Slide 4: MnSi6 at a glance
ML-estimated enthalpy of formation: -0.07 eV/atom

YbIO [R-3m, #166]: ML-estimated formation enthalpy = -2.79 eV/atom

Moreover, SnMn2Cs2H6O13 has an ML-estimated formation enthalpy of -1.31 eV/atom.

In the case of MnSe6 (C2/m, #12), the room-temperature ML-estimated energy of formation is -0.11 eV/atom.